Task: estimate the ML-r2SCAN+rVV10 with HSE06 band edges result for Pnma CaZrO3(100) on Fm-3m CdO(100).
Answer: valence band lineup (CaZrO3 measured from CdO) -0.56 eV